# Neural-network predictions

With ML-r2SCAN+U, we obtain for La₂ZnNiTe₆ [P2₁/c] a hole DOS effective mass of 1.37 mₑ.

With ML-r2SCAN meta-GGA, we obtain for Tb3Ag3Sb4 [I-43d] a hole DOS effective mass of 3.84 mₑ.

With ML-r2SCAN+rVV10, we obtain for AlAuSe₃ [Cc] a hole DOS effective mass of 2.13 mₑ.

Calculations on C₁₂H₁₈N₆S [C2/c] with ML-r2SCAN+rVV10 yield a hole DOS effective mass of 8.8 mₑ.

Calculations on C₁₂H₂₁F₂FrO₃P [P2₁] with ML-r2SCAN+rVV10 yield a hole DOS effective mass of 11.3 mₑ.

Calculations on Ca₃YTaSiO₉ [P3] with ML-r2SCAN meta-GGA yield a hole DOS effective mass of 9.8 mₑ.

With ML-r2SCAN+rVV10, we obtain for Rb2NaIrF6 [P-3m1] a hole DOS effective mass of 32.0 mₑ.

With ML-r2SCAN meta-GGA, we obtain for RbSbBrF3 [P-1] a hole DOS effective mass of 6.8 mₑ.

With ML-r2SCAN+U+rVV10, we obtain for InSrVCl₆ [P312] a hole DOS effective mass of 1.54 mₑ.

Calculations on Cs2PuBr4F2 [C2/m] with ML-r2SCAN+rVV10 yield a hole DOS effective mass of 3.55 mₑ.

Calculations on Lu₇VCo₇OF₃₆ [C2/m] with ML-r2SCAN+U yield a hole DOS effective mass of 15.5 mₑ.

Calculations on NaNpO4 [P4/mmm] with ML-r2SCAN meta-GGA yield a hole DOS effective mass of 3.67 mₑ.